Surrogate-model predictions

Compound	Symmetry	System	Functional	Remark	Result
diamond cubic Si	Fd-3m	Pt on Si's site next to interstitial Si	ML-predicted HSE	shallow levels aren't counted	transition level above valence band (+1/0) 0.42 eV
4H-SiC	P63mc	Sc on C's site next to interstitial N	estimated HSE	-	binding energy (positive if they attract) (Sc_C(+1) + N_i(+1) → Sc_C–N_i(+2)) 1.61 eV